Estimates, from a fitted model

# ML-estimated hardness [GPa]; ML-estimated bulk modulus B [GPa]
Gd<sub>2.985</sub>Nd<sub>0.015</sub>Sc<sub>1.98</sub>Cr<sub>0.02</sub>Ga<sub>3</sub>O<sub>12</sub> = 11.6 162
Y<sub>4</sub>C<sub>7</sub>Se = 7.2 101
Cu1.1Pt0.83Pd0.14Bi0.97Se2.9008S0.0592 = 1.38 49.3
Pt<sub>2</sub>NiO<sub>2</sub> = 5.5 207
Mn0.95Fe0.05TiO3 = 6.3 168
Ni<sub>2.5</sub>Fe<sub>0.5</sub>Co<sub>0.01</sub>Ge<sub>0.97</sub>S<sub>0.02</sub> = 3.77 178
Er<sub>2</sub>Si<sub>2</sub>Cd = 5.7 90
LiAuTe<sub>1.48</sub>Sb<sub>0.52</sub> = 1.40 36.8
As<sub>0.09</sub>P<sub>0.91</sub> = 4.23 26.8
CrFeNiPt = 2.67 194
Yb<sub>3</sub>Ge<sub>2</sub> = 3.09 59
TaAu (space group Pmma) = 3.01 208
Nb<sub>2</sub>SiTe<sub>6</sub> = 2.41 36.8
Ca(BrO<sub>3</sub>)<sub>2</sub> (space group Pa-3) = 2.25 31.7
Cu<sub>12</sub>Mn<sub>5</sub> = 2.61 107
TbZrGe3 = 5.00 99